Neural-network predictions for possibly hypothetical materials

With ML-r2SCAN+rVV10, we obtain for amorphous Al41Hf39La20 oxynitride with 49% N (remark: a learned potential made the glass) a Young's modulus E of 135 GPa.

Calculations on SrLa2SnO6 (R-3) with ML-r2SCANh yield a static dielectric constant κ of 24.9.

With ML-r2SCAN meta-GGA, we obtain for Ta3Sn deposited on diamond(110) an interface energy of 3.26 J/m^2.

Calculations on the Y(0001)–1L arsenene interface with ML-r2SCAN+rVV10 yield an unrelaxed separation energy per unit area of 4.03 J/m^2.